These calculated values have been blurred a little, so none is exact

With approximate HSE06, we obtain for the In_Ga-Zn_Ga complex in beta-Ga2O3 [C2/m] a binding energy of the complex (neutral defects, > 0 is attractive) of -0.05 eV.